# Values estimated by a neural network for possibly hypothetical materials (not simulated directly)

| Formula | Space group | System | Method | Result |
|---|---|---|---|---|
| monoclinic ordered Mn5Si1.5Ge1.5 | P2/c, no. 13 | (011) face | ML-RPBE | OH adsorption energy (RPBE) -0.7 eV |
| orthorhombic ordered MgTe0.5S0.5 | Pnma, no. 62 | (101) face | an ML model of the study of adsorption in HSE06 (starting from r2SCAN+rVV10's structures) | CO adsorption energy (HSE06) -0.3 eV |